README: all listed values are machine-learned estimates of what the stated method would give and should not be cited as calculations or measurements. Some random noise has been added.

For a nearest-neighbor Ptᵢ–Hfᵢ pair in wurtzite BeO, the binding energy Eb for neutral defects (energy released on pairing) expected from ML-HSE06 is 1.9 eV.
ML-HSE06 | Mn on Ge's site next to interstitial F in zinc-blende SiGe (F-43m, an ordered alloy) | binding energy (positive if they attract) (between neutral defects) | about 1.1 eV
For the interface between Pb(001) and RhSi(110) containing an amount of Cl equivalent to 1 ML (remark: not checked against measurements), the ML-r²SCAN relaxed adhesion energy (work per area to split the interface, minimized over which surface keeps the impurity) is about 0.03 J/m2.
Going by ML-r²SCAN, the relaxed separation work (lower of the values for leaving the impurity on the film or on the substrate) for Be(0001) in contact with B-ended TaB₂(0001) across an interface containing 10.4 O atoms per square nanometre (remark: not checked against measurements) should be about 1.4 J/m2.
